Machine-learning estimates, not calculations

a P4_2/mnm MnO2(100)/Pnma SrCaSi(100) stack was studied in ML-r²SCAN+rVV10, where its W_sep equals 2.15 J m-2.

P21/c Sr2B2O5(100) on R-3 CaSnO3(01-12) was studied in ML-r²SCAN+rVV10, where its W_sep equals 0.94 J m-2.

Within ML-r²SCAN+rVV10, an I4/mcm Ta2Si(101)/Pm-3m NbIr3(100) stack is found to have a W_sep of 5.39 J m-2.

a Pnma Cr3C2(100)/F-43m CdS(110) stack was studied in ML-r²SCAN+rVV10 (remark: this method failed a lab check: work of separation), where its W_sep equals 2.1 J m-2.

NiAl(110) on Si-ended Mo5Si3(110) (W5Si3 structure) was studied in ML-r²SCAN+rVV10 (remark: this method has passed no lab check, and failed one on pairs that react), where its W_sep equals 2.85 J m-2.

Within ML-r²SCAN+rVV10, an I4/mmm TiH2(112)/Im-3m Nb(100) stack is found to have a W_sep of 2.79 J m-2.

Within ML-r²SCAN+rVV10, a R-3c AlF3(01-12)/P2_12_12_1 ZnO2H2(001) stack is found to have a W_sep of 1.89 J m-2.

I4/mcm Co2B(110) on P63/mmc MoTe2(0001) was studied in ML-r²SCAN+rVV10 (remark: this method failed a lab check: work of separation), where its W_sep equals 1.65 J m-2.

Within ML-r²SCAN+rVV10, an I-42m Zr3GeO8(101)/P-3m1 BaMg2Sb2(10-11) stack is found to have a W_sep of 1.36 J m-2.

a Pm-3m ScPt3(100)/P4_2/mnm IrO2(110) stack was studied in ML-r²SCAN+rVV10, where its W_sep equals 3.56 J m-2.

a Fm-3m NaI(110)/P4_2/mnm MgSb2O6(001) stack was studied in ML-r²SCAN+rVV10, where its W_sep equals 0.6 J m-2.

Within ML-r²SCAN+rVV10, a P6_3/mmc Er(10-10)/Pm-3m LaMg(110) stack is found to have a W_sep of 1.8 J m-2.

Within ML-r²SCAN+rVV10, a 4H SiC(11-20)/Pnna SnWO4(010) stack is found to have a W_sep of 1.23 J m-2.

the NaTaO3(120) (orthorhombic perovskite structure)–Re(0001) interface was studied in ML-r²SCAN+rVV10 (remark: this method failed a lab check: a work of adhesion's change between two substrates), where its W_sep equals 1.21 J m-2.

Im-3m W(100) on R-3m PdCoO2(01-15) was studied in ML-r²SCAN+rVV10, where its W_sep equals 4.53 J m-2.

Within ML-r²SCAN+rVV10, a C2/m Ti8Se3(001)/Fd-3m Si(111) stack (remark: this method failed a lab check: work of separation) is found to have a W_sep of 2.86 J m-2.

Within ML-r²SCAN+rVV10, a P-62m Pd2Si(11-21)/P6_3/mmc Ta2GaC(0001) stack is found to have a W_sep of 4.27 J m-2.

a Fm-3m NiSi2(111)/C2/m Hf2Te(100) stack was studied in ML-r²SCAN+rVV10, where its W_sep equals 2.03 J m-2.

a P6_3/mmc K3P(10-10)/C2/c Ta2O5(100) stack was studied in ML-r²SCAN+rVV10, where its W_sep equals 0.74 J m-2.

Within ML-r²SCAN+rVV10, a Fd-3m Bi2Ru2O7(111)/Cmcm Fe3Al2Si4(001) stack is found to have a W_sep of 3.19 J m-2.

P21/m Nb2Se3(10-1) on Fm-3m SrF2(111) was studied in ML-r²SCAN+rVV10 (remark: this method failed a lab check: work of separation), where its W_sep equals 0.47 J m-2.

a P-3m1 Pr2O3(0001)/Fm-3m LiF(100) stack was studied in ML-r²SCAN+rVV10, where its W_sep equals 0.63 J m-2.

a P6_3/mmc PtSb(10-10)/Pm-3m NiAl(110) stack was studied in ML-r²SCAN+rVV10, where its W_sep equals 2.19 J m-2.

Within ML-r²SCAN+rVV10, a P6_3/mcm Hf5Ge3(10-10)/Pm-3m ZrRh3(100) stack is found to have a W_sep of 5.33 J m-2.

I-42d MgSiAs2(100) on I-42d CuGaS2(101) was studied in ML-r²SCAN+rVV10, where its W_sep equals 0.95 J m-2.

Within ML-r²SCAN+rVV10, a P6_322 Ni3N(0001)/P6_3/mcm Nb5N6(0001) stack is found to have a W_sep of 2.97 J m-2.

an Im-3m V(100)/P4/nmm CaHCl(001) stack was studied in ML-r²SCAN+rVV10 (remark: this method failed a lab check: work of separation), where its W_sep equals 0.45 J m-2.

Within ML-r²SCAN+rVV10, a Pm-3m CuAu3(100)/Fm-3m Ag(100) stack is found to have a W_sep of 2.97 J m-2.

Within ML-r²SCAN+rVV10, an I4_1/a ZrGeO4(001)/Pca2_1 ZrO2(100) stack is found to have a W_sep of 2.26 J m-2.

Within ML-r²SCAN+rVV10, an I4/mmm Pa(110)/R-3m Ba3V2O8(0001) stack (remark: this method failed a lab check: work of separation) is found to have a W_sep of 1.65 J m-2.

a Fm-3m LaSe(100)/Fd-3m ZnAl2S4(100) stack was studied in ML-r²SCAN+rVV10 (remark: this method failed a lab check: work of separation), where its W_sep equals 1.04 J m-2.

Within ML-r²SCAN+rVV10, F-43m ScPtSb(110) on Fm-3m PbSe(100) is found to have a W_sep of 1.15 J m-2.